ML estimates (not first-principles results)

[ML-r2SCAN+rVV10 with HSE06 band edges] iridium(111) bonded to lanthanum indate (001) (orthorhombic perovskite structure): Φ_Bn = 1.94 eV
[ML-r2SCAN+rVV10 with HSE06 band edges] zirconium(0001) bonded to sodium chloride (110) (rock salt structure): Φ_Bn = 1.42 eV
[ML-hybrid DFT (HSE06)] CoRe2O8·4H2O (P-1): electronic contribution to the dielectric constant = 2.77
[ML-DFT (r2SCAN)] Ra6Cd3In2B18O39 (R-3), (10-11) surface: ionization potential = 5.89 eV
[ML-hybrid DFT (HSE06)] YRb2IO6 (#166), substitutional Pb on the I site (Pb_I) (remark: further charges may be stable): donor level (0/+) above E_v = 0.89 eV
[ML-hybrid DFT (HSE06)] ZrVGaF7 (Fm-3m): electronic contribution to the dielectric constant = 2.40
[ML-HSE06 + spin-orbit coupling] In0.625Al0.1875Ga0.1875As/Al0.875Ga0.125As0.75Sb0.25 on InP(001) (remark: this method failed a lab check): conduction-band offset (second layer minus the first layer) = 0.64 eV
[ML-HSE06 with spin-orbit coupling] SrCu2GeO4 (#13): predicted VBM–CBM gap = 2.74 eV